# Values estimated by a neural network for known or invented materials

Compound	Symmetry	Theory	Interband part of Im ε(ω) at a photon energy of 0.5 eV
Zn4Au2Cu3	C2/m, No. 12	ML-r²SCAN	69
Mn2Ge5P2	Immm, No. 71	ML-r²SCAN	34